Calculated results with some random noise added

formula; case; functional; binding energy of the complex for Lu_{Hf}¹⁺ + Ti_{Hf}¹⁺ → (Lu_{Hf}–Ti_{Hf})²⁺ (positive if bound) [eV]
monoclinic HfO2; substitutional lutetium on the hafnium site adjacent to substitutional titanium on the hafnium site; approximate hybrid DFT (HSE06); 0.65